| Compound | Symmetry | Theory | Δn at 589 nm |
|---|---|---|---|
| Cu2SbAlSeS3 | P1 | ML-r²SCAN shifted to the HSE06 gap | 0.56 |
| Ca7TiN6 | Ibam | ML-r²SCAN shifted to the HSE06 gap | 0.068 |